Machine-learning estimates, not calculations

orthorhombic RbO(011) covered by tetragonal Zr$_2$Ni(101) / surrogate r²SCAN+rVV10 (remark: this method failed a lab check: work of separation) / work of separation: 0.86 J/m²
I4/mmm Hf3Te2(001) on P2/c YTaO4(001) / surrogate r²SCAN+rVV10 (remark: this method failed a lab check: work of separation) / work of separation: 0.53 J/m²
orthorhombic GeSe(001) covered by tetragonal TiAl$_3$(001) / surrogate r²SCAN+rVV10 (remark: this method failed a lab check: work of separation) / work of separation: 1.6 J/m²
Pnma HfSi(110) on Fm-3m KF(100) / surrogate r²SCAN+rVV10 (remark: this method failed a lab check: work of separation) / work of separation: 0.66 J/m²
rhombohedral LaAlO$_3$(01-12) covered by monoclinic Ni$_3$Sn$_4$(100) / surrogate r²SCAN+rVV10 (remark: this method failed a lab check: work of separation) / work of separation: 1.68 J/m²
cubic KCl(100) covered by hexagonal AlN(0001)A / surrogate r²SCAN+rVV10 / work of separation: 0.65 J/m²
monoclinic Pt$_3$Si(110) covered by tetragonal Ni$_3$P(101) / surrogate r²SCAN+rVV10 / work of separation: 3.18 J/m²
tetragonal CdZnTe$_2$(100) [zincblende (110)] covered by tetragonal Nb$_5$Si$_3$(110) / surrogate r²SCAN+rVV10 (remark: this method failed a lab check: work of separation) / work of separation: 2.15 J/m²
F-43m ZnS(110) on R-3m NaLuS2(10-14) / surrogate r²SCAN+rVV10 / work of separation: 0.72 J/m²
Al(111) on LaAlO3(11−20) (rhombohedral perovskite structure) / surrogate r²SCAN+rVV10 (remark: this method failed a lab check: a work of adhesion's change between two substrates) / work of separation: 1.19 J/m²
trigonal Sc$_2$C(0001) covered by MoSi2-type TaNi$_2$(110) / surrogate r²SCAN+rVV10 / work of separation: 3.49 J/m²
body-centered tetragonal In(110) covered by L12 ScRh$_3$(110) / surrogate r²SCAN+rVV10 / work of separation: 3.32 J/m²